Ti₈NaO₁₃ [P1] by ML-r²SCAN+U → ΔH_f -3.1 eV/atom
W₂Pd₃MoCd₉ [P4mm] by ML-r²SCAN → shear modulus μ 39 GPa
Am2Cr3O12 [P-1], (01-1) surface by ML-r²SCAN+U+rVV10 → specific surface energy 0.5 J m-2
film of orthorhombic Cr₃C₂(100) on tetragonal Ba₃In₂O₆(001) by ML-r²SCAN+rVV10 (remark: this method failed a lab check) → ideal work of separation 1.9 J m-2